Machine-learning estimates, not calculations

crystal	space group	system	method	remark	result
monoclinic Ga$_2$O$_3$	-	nickel–tungsten complex (Ni$_\text{Ga}$–W$_\text{Ga}$)	surrogate HSE06	shallow levels aren't counted	(+1/+2) charge transition level above the VBM 2.17 eV
rhombohedral perovskite LaAlO$_3$	-	zirconium–vacancy complex (Zr$_\text{La}$–V$_\text{Al}$)	ML-HSE06	shallow levels aren't counted	(−2/+1) charge transition level above the VBM 0.99 eV
HfSiO$_4$	I4$_1$/amd	tantalum–vacancy complex (Ta$_\text{Hf}$–V$_\text{Hf}$)	surrogate HSE06	shallow levels aren't counted	(−1/+1) charge transition level above the VBM 1.45 eV
baddeleyite (ZrO$_2$)	-	silicon–zinc complex (Si$_\text{O}$–Zn$_\text{Zr}$)	ML-predicted HSE06	shallow levels aren't counted	(+2/+4) charge transition level above the VBM 2.47 eV
bixbyite In$_2$O$_3$	-	lithium–yttrium complex (Li$_\text{In}$–Y$_\text{In}$)	estimated HSE06	shallow levels aren't counted	(−2/−1) charge transition level above the VBM 1.33 eV
zinc-blende ZnS	F-43m	indium–beryllium complex (In$_\text{Zn}$–Be$_\text{i}$)	ML-estimated HSE06	shallow levels aren't counted	(+1/+3) charge transition level above the VBM 1.87 eV
HfZrO4	Pc	Ge on Zr's site next to La on Hf's site, an ordered alloy	surrogate HSE06	shallow levels aren't counted	(+1/+2) charge transition level above the VBM 0.42 eV
HfO$_2$	Pca2$_1$	tantalum–iron complex (Ta$_\text{Hf}$–Fe$_\text{i}$)	ML-estimated HSE06	shallow levels aren't counted	(+3/+4) charge transition level above the VBM 1.58 eV